Estimated by a model fitted to DFT

alpha-Al2O3 [R-3c], first-neighbour pair formed by the Li_Al substitutional defect and the Na-on-Al substitution by ML-predicted HSE06 (remark: shallow levels aren't counted) -> location of ε(-1/-2) above the valence band edge 1.85 eV
polar orthorhombic HfO2 [Pca21], 1NN complex of P occupying one Hf site with S substituting for O by estimated HSE06 (remark: shallow levels aren't counted) -> -1/-3 thermodynamic level (from VBM) 5.12 eV
wurtzite AlN, Fe_Al-La_Al pair by ML-predicted HSE06 (remark: shallow levels aren't counted) -> +2/+1 level, VBM-referenced 0.06 eV